Output of a DFT surrogate for known or invented materials (not first-principles results).

We ran ML-r²SCAN+rVV10 on a rhombohedral LaAlO3(11-20)/La2SiO5(100) junction and found that its shortest nearest-neighbour distance across the interface is 2.24 Å.